Surrogate-model predictions for materials that may not exist.

We ran ML-r²SCAN with HSE06's shift on amorphous Ge<sub>33</sub>Si<sub>5</sub>Te<sub>21</sub>Se<sub>41</sub> (remark: a learned potential made the glass; this method failed a lab check) and found that its predicted Tauc optical gap is 0.9 eV.